Machine-learning estimates, not calculations

Crystal  Symmetry  System  Method  Remark  Result
4H-SiC  -  Be_C-Sn_C complex  surrogate HSE06  -  binding energy for E_F pinned at the valence band's top 1.91 eV
polar orthorhombic HfO2  Pca21  one K atom in place of a host Hf atom and the Ti_Hf substitutional defect side by side  estimated HSE06  shallow levels aren't counted  0/-1 thermodynamic level (from VBM) 1.05 eV
α-Al2O3  -  S(i), q = 0  estimated HSE06  -  energy barrier for diffusion (excluding formation) 1.47 eV
monoclinic ZrO2  P21/c  C_O substitution paired with substitutional K on the Zr sublattice  surrogate HSE06  shallow levels aren't counted  E(+5/+4) − E_VBM 1.24 eV